{"formula": "ErLiS₂", "sg": "R3̄m", "xc": "ML-DFT-r2SCAN", "polaron mass for holes [m_0]": 1.84}
{"formula": "Bi2Ni2S5", "sg": "P42/m", "xc": "ML-r2SCAN+rVV10 and r2SCAN", "polaron mass for holes [m_0]": 1.70}